Estimates for ideal, clean interfaces

Task: estimate the surrogate r2SCAN+rVV10 result for P6/mmm AlB2(0001) on Fm-3m InTe(111).
Answer: work of separation 1.06 J/m²